Machine-learning estimates, not calculations

Compound, Method, Remark, Result
P63/mmc Ru(0001) on Pm-3n Nb3Au(100), ML-r2SCAN+rVV10, -, work of separation per unit area 4.94 J m⁻²
Pd(001) on PtSi(011) (MnP structure), ML-r2SCAN+rVV10, "this method has passed no lab check, and failed one on pairs that react", interface separation energy 3.87 J m⁻²
Sr2Nb5O9(001)/tetragonal YSi2(001) junction, ML-r2SCAN+rVV10, -, work of separation per unit area 1.54 J m⁻²
Ti(0001) on Ta2O5(110) (B-type pentoxide structure), ML-r2SCAN+rVV10, this method failed a lab check: a work of adhesion's change between two substrates, interface separation energy 3.05 J m⁻²
FeNi3(110)/Pt2B(0001) junction, ML-r2SCAN+rVV10, -, work of separation per unit area 3.71 J m⁻²
Sr3Ti2O7(001)/Ge(110) junction, ML-r2SCAN+rVV10, -, work of separation per unit area 0.77 J m⁻²
Nb5Si3(110)/HoHg(100) junction, ML-r2SCAN+rVV10, -, work of separation per unit area 3.24 J m⁻²
HgIn(10-14)/Ir3Si(110) junction, ML-r2SCAN+rVV10, -, work of separation per unit area 2.96 J m⁻²
Fm-3m Al(111) on Fd-3m Ge(110), ML-r2SCAN+rVV10, this method failed a lab check: work of separation, work of separation per unit area 1.6 J m⁻²
P63/mmc Ru(10-10) on Cmcm Pd3Te2(010), ML-r2SCAN+rVV10, -, work of separation per unit area 3.25 J m⁻²
Zr(0001) on Ta-ended Ta2N(10−11) (ε-Fe2N structure), ML-r2SCAN+rVV10, "this method has passed no lab check, and failed one on pairs that react", interface separation energy 4.48 J m⁻²
Au(111)/TmIn3(100) junction, ML-r2SCAN+rVV10, -, work of separation per unit area 2.34 J m⁻²
ZrSi2(021)/ThNi2(0001) junction, ML-r2SCAN+rVV10, -, work of separation per unit area 4.29 J m⁻²
Tc(10-11)/Nb5Se4(100) junction, ML-r2SCAN+rVV10, -, work of separation per unit area 2.01 J m⁻²
NiPS3(001)/hexagonal GaN(11-20) junction, ML-r2SCAN+rVV10, -, work of separation per unit area 0.42 J m⁻²
ZrIr3(100)/IrO2(110) junction, ML-r2SCAN+rVV10, -, work of separation per unit area 3.88 J m⁻²
In(101)/TaB(111) junction, ML-r2SCAN+rVV10, -, work of separation per unit area 2.39 J m⁻²
Hf2Ge(101)/WSe2(0001) junction, ML-r2SCAN+rVV10, this method failed a lab check: work of separation, work of separation per unit area 0.66 J m⁻²
Na(100)/InGaAs2(100) [zincblende (110)] junction, ML-r2SCAN+rVV10, this method failed a lab check: work of separation, work of separation per unit area 0.87 J m⁻²
TiAl(101)/CdF2(111) interface, ML-r2SCAN+rVV10, this method failed a lab check: a work of adhesion's change between two substrates, interface separation energy 1.93 J m⁻²
YNbO4(010)/GeF2(100) junction, ML-r2SCAN+rVV10, -, work of separation per unit area 0.67 J m⁻²
ZrSi2(010)/tetragonal ZrO2(100) junction, ML-r2SCAN+rVV10, this method failed a lab check: work of separation, work of separation per unit area 1.78 J m⁻²
Hf5Ge3(10-10)/Bi2SiO5(110) junction, ML-r2SCAN+rVV10, this method failed a lab check: work of separation, work of separation per unit area 3.36 J m⁻²
OsP2(101)/B6As(10-11) junction, ML-r2SCAN+rVV10, -, work of separation per unit area 2.91 J m⁻²
Pd(110)/TlInS2(0001) junction, ML-r2SCAN+rVV10, this method failed a lab check: work of separation, work of separation per unit area 1.36 J m⁻²
Ca3BiN(110)/GaAs(110) junction, ML-r2SCAN+rVV10, -, work of separation per unit area 0.81 J m⁻²
P63/mmc Zr2InN(0001) on Fm-3m Rb2S(111), ML-r2SCAN+rVV10, this method failed a lab check: work of separation, work of separation per unit area 0.36 J m⁻²
PbSe(110)/Bi2Sn2O7(110) junction, ML-r2SCAN+rVV10, -, work of separation per unit area 0.41 J m⁻²
Mo2C(101)/HfH2(101) junction, ML-r2SCAN+rVV10, -, work of separation per unit area 3.22 J m⁻²
I4/m Hf5Te4(110) on R-3m Sr2NI(10-14), ML-r2SCAN+rVV10, this method failed a lab check: work of separation, work of separation per unit area 0.6 J m⁻²
VRh3(100)/Bi3Se4(0001) junction, ML-r2SCAN+rVV10, -, work of separation per unit area 2.89 J m⁻²
Ti3InN(100)/Te(10-10) junction, ML-r2SCAN+rVV10, this method failed a lab check: work of separation, work of separation per unit area 2.81 J m⁻²